# Approximate values from a learned model for possibly hypothetical materials

We ran ML-r2SCAN on Rb₄IrO₄ [#12] and found that its static dielectric constant κ is 9.